| Formula | Symmetry | System | Functional | Remark | Transition level above valence band (+1/0) [eV] |
|---|---|---|---|---|---|
| YAsP4 | P21/m, monoclinic | arsenic self-interstitial | ML-HSE06 hybrid DFT | further charges may be stable | 0.70 |
| Ca2TiSnSi2O10 | P-1, triclinic | interstitial hydrogen | ML-r²SCAN with HSE06 band edges | further charges may be stable | 3.84 |
| ordered Mg0.5Zn0.5S | Pmc21, orthorhombic | silicon on the magnesium site | ML-HSE06 hybrid DFT | further charges may be stable | 2.56 |
| Si | Cmcm | interstitial H | ML-HSE06 hybrid DFT | further charges may be stable | 0.68 |
| ordered KIn0.5Ga0.5O2 | I-4, tetragonal | interstitial hydrogen | ML-HSE06 hybrid DFT | further charges may be stable | 3.48 |
| La5ThNbO12 | P1, triclinic | vacancy on the oxygen sublattice | ML-DD-RSH-CAM | further charges may be stable | 5.00 |
| Zn4O(VO4)2 | P21/c, monoclinic | zinc antisite on the vanadium site | ML-r²SCAN with HSE06 band edges | further charges may be stable | 1.18 |
| ordered CuGa0.5Al0.5SeS | C2, monoclinic | titanium on the copper site | ML-r²SCAN with HSE06 band edges | further charges may be stable | 1.66 |
| Sb2Te2Se | Pnma, orthorhombic | tellurium antisite on the antimony site | ML-r²SCAN+rVV10 with HSE06 band edges | further charges may be stable | 0.37 |
| Ca2BaWS6 | I4/m, tetragonal | vacancy on the sulfur sublattice | ML-r²SCAN with HSE06 band edges | further charges may be stable | 1.45 |
| CsHfAsSe | P21/m, monoclinic | sulfur on the arsenic site | ML-HSE06 hybrid DFT | further charges may be stable | 0.87 |
| ordered Ga0.5In0.5P | I-42d, tetragonal | chromium on the gallium site | ML-r²SCAN with HSE06 band edges | further charges may be stable | 0.44 |
| Cu2SiSeS2 | Imm2, orthorhombic | phosphorus on the silicon site | ML-HSE06 hybrid DFT | further charges may be stable | 0.46 |
| SrGa2O4 | Fd-3m | interstitial Sr | ML-HSE06 hybrid DFT | further charges may be stable | 4.22 |
| RbCdSb | P4/nmm, tetragonal | cadmium self-interstitial | ML-r²SCAN+rVV10 with HSE06 band edges | further charges may be stable | 0.32 |
| CaAlO(BO3) | Ccc2 | La on Ca's site | ML-HSE06 hybrid DFT | further charges may be stable | 6.00 |
| CaGeO3 | C2/c | Co on Ca's site | ML-HSE06 hybrid DFT | further charges may be stable | 1.40 |
| Ag2BiInO4 | P-3m1, trigonal | vacancy on the oxygen sublattice | ML-r²SCAN with HSE06 band edges | further charges may be stable | 0.98 |
| Mg3O2S | P3, trigonal | vacancy on the oxygen sublattice | ML-DD-RSH-CAM | further charges may be stable | 3.26 |
| Bi3Ga5O12 | Ia-3d, cubic | tin on the gallium site | ML-r²SCAN with HSE06 band edges | further charges may be stable | 3.65 |
| CsHgSb | Cmcm, orthorhombic | silicon on the mercury site | ML-r²SCAN+rVV10 with HSE06 band edges | further charges may be stable | 0.48 |
| ordered BaSe0.8S0.2 | Immm, orthorhombic | fluorine on the sulfur site | ML-HSE06 hybrid DFT | further charges may be stable | 2.87 |
| Ge2SiSe6 | C2/c, monoclinic | silicon antisite on the selenium site | ML-r²SCAN+rVV10 with HSE06 band edges | further charges may be stable | 0.71 |
| Ca3Al2As4 | C2/c, monoclinic | boron on the aluminum site | ML-r²SCAN with HSE06 band edges | further charges may be stable | 0.01 |